Machine-learning estimates, not calculations

{"compound": "B₁₃C₂(01-12)/MgSiAs₂(100) interface", "method": "ML-r2SCAN+rVV10", "remark": "this method failed a lab check: work of separation", "ideal work of separation (W_sep) [J m⁻²]": 2.89}
{"compound": "R-3m CaCN2(11-20) on Pnnm FeP2(101)", "method": "ML-r2SCAN+rVV10", "ideal work of separation (W_sep) [J m⁻²]": 0.87}
{"compound": "CoGe(100)/Ca₄Bi₂O(001) interface", "method": "ML-r2SCAN+rVV10", "remark": "this method failed a lab check: work of separation", "ideal work of separation (W_sep) [J m⁻²]": 1.24}
{"compound": "CuTe(001)/Ac(110) interface", "method": "ML-r2SCAN+rVV10", "ideal work of separation (W_sep) [J m⁻²]": 1.67}
{"compound": "TlInSe₂(100)/InSe(0001) [P-6m2] interface", "method": "ML-r2SCAN+rVV10", "ideal work of separation (W_sep) [J m⁻²]": 0.21}
{"compound": "Pd(111)/TiSi-terminated Ti₅Si₃(0001)", "method": "ML-r2SCAN+rVV10", "remark": "this method has passed no lab check, and failed one on pairs that react", "separation work [J m⁻²]": 4.61}
{"compound": "Fm-3m ScS(100) on Pmmn Ag3Sn(001)", "method": "ML-r2SCAN+rVV10", "ideal work of separation (W_sep) [J m⁻²]": 1.04}
{"compound": "YSe(100)/Zr(0001) interface", "method": "ML-r2SCAN+rVV10", "ideal work of separation (W_sep) [J m⁻²]": 1.89}
{"compound": "TmAu(110)/CdSnAs₂(110) interface", "method": "ML-r2SCAN+rVV10", "remark": "this method failed a lab check: work of separation", "ideal work of separation (W_sep) [J m⁻²]": 1.82}
{"compound": "Fd-3m Si(100) on Pm-3m KMgH3(100)", "method": "ML-r2SCAN+rVV10", "ideal work of separation (W_sep) [J m⁻²]": 1.28}
{"compound": "KTaO₃(100)/Ge(100) interface", "method": "ML-r2SCAN+rVV10", "ideal work of separation (W_sep) [J m⁻²]": 1.27}
{"compound": "TiSi(210)/TbVO₄(110) interface", "method": "ML-r2SCAN+rVV10", "remark": "this method failed a lab check: work of separation", "ideal work of separation (W_sep) [J m⁻²]": 1.21}